# Approximate values from a learned model for materials that may not exist

Calculations on MnZn2 (space group Pmmn) with ML-r2SCAN+rVV10 yield a magnetic energy difference ΔE = E_other − EFM (lowest-energy other order) of -43 meV per magnetic atom.
Calculations on Na2Al3Ge3 (space group Amm2) with ML-r2SCAN yield an rms Fermi velocity ⟨v_F²⟩^(1/2) of 6.40 ×10⁵ m/s.
Calculations on NiIrGa2 (space group P2_1) with ML-r2SCAN+rVV10 yield a density of states at the Fermi energy including spin-orbit interaction of 0.407 per eV per atom.
With ML-r2SCAN, we obtain for Sc4Rh2RuIn (space group R-3m) a real dielectric function ε1(633 nm) of -1.2.